crystal	space group	system	theory	remark	result
oxygen in aluminum at 750 K	-	-	ML-r2SCAN meta-GGA	-	grain-boundary segregation free energy ΔG_seg -0.30 eV
Nb8Co	I4/mmm	(001) surface	ML-r2SCAN meta-GGA	-	r²SCAN adsorption energy of H2O -0.78 eV
monoclinic NbLuO4	C2/c, No. 15	(100) facet, from the bulk band edges	ML-HSE06 hybrid DFT	-	IP 8.54 eV
calcium titanate-type Al2MgO4	-	substitutional Ni impurity at the Mg site	ML-HSE06 hybrid DFT	further charges may be stable	(-1/0) defect level above the top of the valence band 5.43 eV
amorphous Si71Co19Ti10 oxide	-	-	ML-r2SCAN+rVV10	a learned potential made the glass	energy of formation ΔE_f -2.84 eV per atom
monoclinic TaCl5	C2/m, No. 12	-	ML-r2SCAN+rVV10	-	effective mass of electrons 3.1 m0
monoclinic Sn3O4	P21/c, No. 14	substitutional Mn impurity at the Sn site	an ML model of the study of a defect (r2SCAN+rVV10, against HSE06's band edges)	further charges may be stable	defect formation energy at mid-gap under the most favorable growth conditions 0.75 eV
orthorhombic Mg4Ir3Sr2	Fmmm, No. 69	-	ML-r2SCAN+rVV10	-	bare plasma frequency ω_pl 3.27 eV
LaScO3/KTaO3 heterojunction, pseudomorphic on PbSnO3(001)	-	-	an ML model of a dielectric-dependent hybrid + spin-orbit coupling	this method failed a lab check	band offset CBM(second layer) − CBM(first layer) -2.44 eV
Si0.71875Ge0.28125/Si0.25Ge0.75 on Si0.5Ge0.5(001)	-	-	ML-HSE06 + spin-orbit coupling	this method failed a lab check	band offset CBM(second layer) − CBM(first layer) 0.36 eV
TiO2(110) [P42/mnm] covered by β-MoTe2(001)	-	-	ML-r2SCAN+rVV10	this method failed a lab check	work of separation per unit area 0.33 J/m2
monoclinic NbSrO4	P21/c, No. 14	-	ML-HSE06 hybrid DFT	-	estimated VBM–CBM gap 4.44 eV
Zn(0001)–single-layer PtTe2 interface	-	-	ML-r2SCAN+rVV10 with HSE06 band edges	this method failed a lab check	n-type Schottky barrier height 0.60 eV
monoclinic BiLaRa2O6	C2/m, No. 12	-	ML-r2SCAN meta-GGA	without LO-TO splitting	highest-frequency Γ mode without LO–TO splitting 652 cm-1
orthorhombic BaRbI3	Pnma, No. 62	-	ML-r2SCAN meta-GGA	-	optical dielectric constant calculated with r2SCAN 3.16
monoclinic MgSr2Na6	C2/m, No. 12	(201) facet	ML-r2SCAN+rVV10	-	surface energy 0.32 J/m2